# Learned estimates of DFT results (not first-principles results)

We ran ML-HSE06+SOC on the InxGa1−xAs (x = 0.75)/GaP1−xSbx (x = 0.625) heterojunction grown on InP(110) (remark: this method failed a lab check) and found that its hole barrier from the first layer into the second is -0.30 eV.

When the In0.375Al0.625As0.1875P0.8125/AlxGa1−xP (x = 0.5625) heterojunction grown on GaAs(001) is calculated with ML-HSE06+SOC (remark: this method failed a lab check), the hole barrier from the first layer into the second is -0.07 eV.

We ran ML-HSE06+SOC on the GaSb/Al0.875Ga0.125As0.9375Sb0.0625 heterojunction grown on In0.75Ga0.25As(110) (remark: this method failed a lab check) and found that its hole barrier from the first layer into the second is 1.01 eV.

When the GaSb/CdS1−xTex (x = 0.6875) heterojunction grown on MgS0.3125Te0.6875(110) is calculated with ML-HSE06+SOC (remark: this method failed a lab check), the hole barrier from the first layer into the second is 0.92 eV.

When Al0.9375Ga0.0625As0.5625P0.4375/In0.0625Al0.125Ga0.8125P0.875Sb0.125 on Si(001) is calculated with ML-HSE06+SOC (remark: this method failed a lab check), the hole barrier from the first layer into the second is -0.51 eV.

When the In0.1875Ga0.8125As0.625Sb0.375/In0.375Al0.625As0.8125Sb0.1875 heterojunction grown on InP(001) is calculated with ML-HSE06+SOC (remark: this method failed a lab check), the hole barrier from the first layer into the second is 0.44 eV.

When the In0.125Al0.8125Ga0.0625Sb/In0.3125Ga0.6875As0.1875Sb0.8125 heterojunction grown on InP(001) is calculated with ML-HSE06+SOC (remark: this method failed a lab check), the hole barrier from the first layer into the second is -0.27 eV.

We ran ML-HSE06+SOC on the In0.1875Ga0.8125As0.1875Sb0.8125/CdxMg1−xSe (x = 0.75) heterojunction grown on InAs(110) (remark: this method failed a lab check) and found that its hole barrier from the first layer into the second is 1.66 eV.

When the ZnTe/In0.375Al0.625As0.8125Sb0.1875 heterojunction grown on InP(001) is calculated with ML-HSE06+SOC (remark: this method failed a lab check), the hole barrier from the first layer into the second is 0.15 eV.

When the Si1−xGex (x = 0.75)/Cd0.9375Mg0.0625S0.875Se0.125 heterojunction grown on InP(001) is calculated with ML-HSE06+SOC (remark: this method failed a lab check), the hole barrier from the first layer into the second is 1.78 eV.

We ran ML-HSE06+SOC on In0.625Ga0.375P/In0.0625Ga0.9375As on GaAs(001) (remark: this method failed a lab check) and found that its hole barrier from the first layer into the second is -0.44 eV.

When AlAs0.875Sb0.125/Si0.09375Ge0.90625 on Si0.25Ge0.75(001) is calculated with ML-HSE06+SOC (remark: this method failed a lab check), the hole barrier from the first layer into the second is -0.85 eV.

When the InxGa1−xAs (x = 0.5)/Al0.875Ga0.125As0.375Sb0.625 heterojunction grown on In0.3Ga0.7As(110) is calculated with ML-HSE06+SOC (remark: this method failed a lab check), the hole barrier from the first layer into the second is -0.23 eV.

When the InxAl1−xAs (x = 0.875)/AlSb heterojunction grown on GaAs(001) is calculated with ML-HSE06+SOC (remark: this method failed a lab check), the hole barrier from the first layer into the second is -0.50 eV.

When Cd0.875Mg0.125Se/Hg0.375Mg0.625S0.4375Te0.5625 on InAs0.6875P0.3125(001) is calculated with ML-HSE06+SOC (remark: this method failed a lab check), the hole barrier from the first layer into the second is -0.47 eV.

When AlAs0.0625Sb0.9375/AlSb on In0.125Al0.875Sb(001) is calculated with ML-HSE06+SOC (remark: this method failed a lab check), the hole barrier from the first layer into the second is 0.00 eV.